Estimates, from a fitted model

# ML-estimated enthalpy of formation ΔH_f [eV per atom]; ML-estimated Debye characteristic temperature [K]; ML-estimated thermal conductivity κ [W m⁻¹ K⁻¹]; ML-estimated elastic modulus [gigapascals]
Pb2S3 = -0.36, 174, 1.0, 44
RhAgK2F6 = -2.22, 256, 1.0, 44
PrO4Br = -1.55, 307, 1.5, 73
CrN0.582O0.388 = -1.13, 623, 12, 320
Cd9Te4H6Se2S6 = -0.43, 162, 0.9, 30
Ca0.8Y0.2F2.22 = -4.28, 473, 3.2, 110
NI3 = 0.35, 102, 1.1, 14
CdCs3I5 = -1.49, 94.0, 0.40, 13
Ir2Ta = -0.60, 328, 18, 390
MoSF4 = -2.11, 189, 1.3, 19
PdClBr = -0.54, 140, 2.8, 20
Co2CeGe = -0.55, 281, 13, 120
Zr3H10Hf2 = -0.55, 364, 24, 100
EuLiO2 [No. 166] = -2.94, 388, 4.8, 130
NiH2 [No. 58] = 0.01, 588, 40, 150
Ni2H2SeO5 = -1.12, 435, 2.6, 100
Ca2.98Ba0.02N2 = -0.91, 458, 3.6, 100
DyP5 = -0.64, 368, 4.4, 100
Nd2LaO2 = -2.44, 216, 12, 65
In12Hf2Si2Ge9 = -0.13, 232, 10, 80
Mo0.8Sn0.2O2 = -2.01, 523, 7.2, 220
Nb2C0.736O0.184 [P-3m1] = -0.69, 452, 25, 280
Co2SiH2O5 = -1.80, 486, 3.6, 100
TbZn3 = -0.40, 301, 21, 110